Crystal & Symmetry & Method & Optical refractive index \\
\hline
Ca$_{3}$Lu$_{2}$O$_{6}$ & No. 139 & ML-r2SCANh, of the electrons alone, at long wavelengths & 1.86 \\